Estimates from a network trained on simulations:

With ML-r²SCAN, we obtain for Ca₂Pd₄Sc₃ in I-4m2 a plasma frequency of 2.92 eV.

With ML-r²SCAN, we obtain for a-Co₄₉Fe₂₅Ta₂₆ (remark: a learned potential made the glass) a formation energy of 0.06 eV/atom.

With ML-r²SCAN, we obtain for Ba5Nb3O3F20 in P41212 an energy of formation of -3.74 eV/atom.

Calculations on a (11-1) slab of KV₂ZnClO₈ in C2/c (from the bulk band edges) with ML-r²SCAN yield an ionization energy of 7.27 eV.

With an ML model of the study of a defect (r2SCAN, against HSE06's band edges), we obtain for a Rh_Ge center in ZnAl₂GeN₄ in I-42m (remark: further charges may be stable) a defect's formation energy in mid-gap, under the growth that favours it of 5.83 eV.

With ML-HSE06, we obtain for Ag2Cl13 in P-1 a predicted band gap of 0.36 eV.

With ML-r²SCAN, we obtain for a (001) slab of Co₄Zn₁₁PbSe₁₆ in I222 a surface energy of 0.48 J/m2.

Calculations on an Au_O center in GaGeO₃ in P-31m (in the growth limit that most favours this defect) with ML-r2SCAN with HSE06 band edges (remark: further charges may be stable) yield a formation energy with Fermi level in mid gap of 2.75 eV.

Calculations on melt-quenched amorphous La₀.₅₉Al₀.₄₁OxNy (N/(N+O) = 0.08) with ML-r2SCAN+rVV10 (remark: a learned potential made the glass) yield a Young's modulus of 90 GPa.

Calculations on Ge₂Bi₂Se₂S₅ in R3c (at T = 300 K) with ML-r2SCAN+rVV10 yield an isotopically pure lattice thermal conductivity of 0.64 W/(m K).

Calculations on LiRa₂SiO₄F in P2₁/m (at T = 300 K) with ML-r²SCAN yield an isotopically pure lattice thermal conductivity of 1.12 W/(m K).

Calculations on a (101) slab of Cs₂CaO₂ in I4/mmm (from the bulk band edges) with ML-r2SCAN+rVV10 yield an ionization energy of 2.24 eV.

Calculations on Y₆SbS₆ in R-3 with ML-r²SCAN yield an energy of formation of -2.17 eV/atom.

With ML-r²SCAN, we obtain for amorphous Y75In25 oxide (remark: a learned potential made the glass) a static dielectric constant of 17.9.

With ML-r2SCAN+rVV10, we obtain for Tl₂HPO₃·5H₂O in Pmn2₁ an energy of formation of -1.23 eV/atom.

With ML-r2SCAN+U, we obtain for a (001) slab of Fe₂O(PO₄) in Pnma a surface energy of 0.78 J/m2.

Calculations on the (001) surface of Mn13Ge2Cl24 in Cmmm with ML-r²SCAN yield a surface energy of 0.15 J/m2.

With ML-r²SCAN, we obtain for La₂TiNi₄Ge₃ in P-4m2 a shear modulus of 46.4 GPa.

With ML-r²SCAN, we obtain for GeClF in P1 an electronic permittivity of 3.35.

Calculations on the (001) surface of K2Mg2SO6 in C2/m with ML-r²SCAN yield an ionization energy of 2.11 eV.

Calculations on BaMg₂Pd₃ in I4/mmm with ML-r²SCAN yield a plasma energy in r2SCAN of 4.30 eV.

Calculations on Rb₂Ba₂Si₃Au₃ in Pm with ML-GGA-PBEsol yield a bulk modulus of 32.1 GPa.

With ML-r²SCAN, we obtain for NaMg₂AlTe₃S in P3₁21 an electronic permittivity by r2SCAN of 4.90.

Calculations on B₂VGe in Fm-3m with ML-r²SCAN yield a shear modulus of 98 GPa.